Estimates for ideal, clean interfaces

R-3m RbLuO2(0001) on a P4/nmm ThOTe(001) substrate by estimated r²SCAN+rVV10 -> interface separation energy 0.31 J m-2
Pm-3m RuAl(110) on P42/nmc ZrO2(100) by estimated r²SCAN+rVV10 (remark: this method failed a lab check: work of separation) -> interface separation energy 1.6 J m-2